Surrogate-model predictions

monoclinic HfO2 in P21/c, nearest-neighbour pair of As on the Hf sublattice and Y occupying one Hf site
functional: ML-estimated HSE06
remark: shallow levels aren't counted
ε(+1/0) − E_V: 0.5 eV